* tetragonal Ta2FeCoRh2Al2 (space group P-4m2, tetragonal): ML-r²SCAN E_f -0.6 eV/atom
* monoclinic Mg10Ni3O16 (space group C2/m, monoclinic): ML-r²SCAN+U modulus of rigidity 96 GPa
* β-Ga1.5In0.5O3/β-Ga0.5Al1.5O3 heterostructure, strained to β-Al2O3 (001): an ML model of a dielectric-dependent hybrid + SOC (remark: this method failed a lab check) ΔE_c (β-Al1.5Ga0.5O3 relative to β-In0.5Ga1.5O3) 1.9 eV
* Cu2GeTeS2 (space group Imm2), (100) surface: ML-r²SCAN+rVV10 VBM depth below vacuum 5.1 eV
* MgSeO4·H2O (space group C2/c): ML-PBE0 estimated bandgap 6.9 eV
* monoclinic SrGa4O7 (space group C2/c, monoclinic): ML-r²SCAN (remark: without LO-TO splitting) maximum zone-center phonon frequency (no LO-TO splitting) 829 cm^-1
* WB/CdS(0001): ML-r²SCAN areal energy density of the interface 1.6 J/m²
* Mg(0001) on fluorite-type CeO2(111): ML-r²SCAN+rVV10 (remark: this method failed a lab check) work of interfacial separation per unit area 1.7 J/m²
* Y3RhO6 (space group Ia-3): ML-r²SCAN bulk modulus B_0 158 GPa
* a-SiO2/a-HfO2 heterostructure with a ternary oxide interlayer of 50 cation% Ta and 50 cation% Sr: ML-r²SCAN (remark: a learned potential made the glass; this method failed a lab check; the HfO2 is largely crystalline) change in threshold voltage -0.66 V
* a-Sn0.9Hf0.1O1.22N0.52/SiGe3: ML-r²SCAN with hybrid band edges (remark: a learned potential made the glass; this method failed a lab check) conduction band offset (Sn0.9Hf0.1O1.22N0.52 relative to SiGe3) -0.2 eV
* a-La38.8Al2.2Si2.2O39.3N17.6: ML-r²SCAN+rVV10 (remark: a learned potential made the glass) density (d) 6.0 g/cm^3
* rhombohedral ErBi2ScO6 (space group R3, rhombohedral): ML-r²SCAN static dielectric constant κ 32
* Ga0.0625Al0.9375Sb/In0.25Al0.5Ga0.25Sb heterostructure, strained to GaSb (001): ML-HSE06 + SOC (remark: this method failed a lab check) ΔE_v (Al0.9375Ga0.0625Sb relative to In0.25Al0.5Ga0.25Sb) -0.3 eV
* orthorhombic Gd2(GeN2)NI (space group Cmmm, orthorhombic), (201) slab: ML-r²SCAN VBM depth below vacuum 4.6 eV
* cubic MgSi (space group Fm-3m, cubic), (100) slab: ML-r²SCAN surface formation energy 0.4 J/m²
* a-Al2O3–BaTi interface: ML-r²SCAN (remark: a learned potential made the glass; this method failed a lab check) EWF 3.2 eV
* tetragonal K4H2S (space group I4_1/amd, tetragonal): ML-r²SCAN+rVV10 average electron effective mass 0.8 m₀
* monoclinic La3Cu7Ge4 (space group C2/m, monoclinic): ML-HSE06 estimated bandgap 0.0 eV
* tetragonal BaZnAsF (space group P4/nmm, tetragonal), C incorporated on the As sublattice, in the growth that favours it most: ML-r²SCAN with HSE06 band edges (remark: further charges may be stable) energy of defect formation with the Fermi level at the gap centre 2.9 eV
* orthorhombic PaTcGe (space group Pnma, orthorhombic): ML-GGA-PBEsol bulk modulus B_0 169 GPa
* a-Hf14W10.3Zr9.9O40.1N25.7: ML-r²SCAN with HSE06's shift (remark: a learned potential made the glass; this method failed a lab check) estimated band gap energy by the Tauc method 3.1 eV
* Be2SiSnHgAs6 (space group P2/m), neutral Be vacancy, Be-rich: ML-r²SCAN E_form 2.0 eV
* orthorhombic Ca2Pt2Ga (space group Immm, orthorhombic), (101) slab: ML-r²SCAN E_ad of F using r²SCAN -2.5 eV
* a-Si27.9Mg3.2La2.5Ti1.8O61.4N3.2: an ML model of a learned potential mass per unit volume 2.6 g/cm^3
* orthorhombic Y4Ir3Ge (space group Amm2, orthorhombic): ML-r²SCAN+D4 bulk modulus B_0 107 GPa
* monoclinic Mg3Ta2Ti9BN13 (space group Pm, monoclinic): ML-r²SCAN bulk modulus B_0 269 GPa
* Ca5VN5 (space group Pbcm): ML-r²SCAN static dielectric constant κ 16
* LaPt2 on CdSe(000-1): ML-r²SCAN areal energy density of the interface -0.3 J/m²
* monoclinic Ag2VO2(AsO4) (space group C2/m, monoclinic), (20-1) slab, from the bulk band edges: ML-r²SCAN VBM depth below vacuum 6.8 eV
* rhombohedral RbTlI2 (space group R-3m, rhombohedral): ML-r²SCAN+rVV10 average electron effective mass 0.5 m₀
* TaN(10-10) [P-6m2]/rhombohedral ZnSnF6(01-12) contact: ML-r²SCAN+rVV10 with HSE06 band edges (remark: this method failed a lab check) n-type SBH 0.9 eV